Learned estimates of DFT results for materials that may not exist

When RbPaV2O8 (space group P-3m1) is calculated with ML-DFT-r2SCAN, the r2SCAN-BTE orientationally averaged lattice thermal conductivity at room temperature in the isotopically pure limit is 1.26 W m⁻¹ K⁻¹.

When Re2Ta4O17 (space group P-1) is calculated with ML-DFT-r2SCAN, the low-frequency dielectric constant is 32.1.

We ran ML-r2SCAN+rVV10 on Sb2Te3 (space group R-3m) and found that its r2SCAN-BTE orientationally averaged lattice thermal conductivity at room temperature in the isotopically pure limit is 1.55 W m⁻¹ K⁻¹.

When La8TaSbAs4S2 (space group R-3m) is calculated with ML-r2SCAN+rVV10, the ω_p is 2.08 eV.